# Learned estimates of DFT results for materials that may not exist (not calculations)

Crystal  Space group  Method  Result
La7Ni3  P63mc  ML-DFT-r2SCAN  electron-phonon resistivity at 300 K 329 uOhm cm
Al2Si2O7  C2/c  ML-r²SCAN, quasi-harmonic to first order  r2SCAN-calculated average linear thermal expansivity at T = 300 K 2 ppm/K